Surrogate-model predictions

When RuAl(100)/LaPd3(100) is calculated with ML-predicted r²SCAN+rVV10, the work of separation is 4.7 J/m².
We ran ML-predicted r²SCAN+rVV10 on MnPd(001)/Pt2B(0001) and found that its work of separation is 3.81 J/m².
When Cr(111)/Ru(10-10) is calculated with ML-predicted r²SCAN+rVV10, the work of separation is 4.71 J/m².
When the MoO2(010) (tugarinovite structure)/Sr(001) interface is calculated with ML-predicted r²SCAN+rVV10 (remark: this method has passed no lab check, and failed one on pairs that react), the work of separation is 2.25 J/m².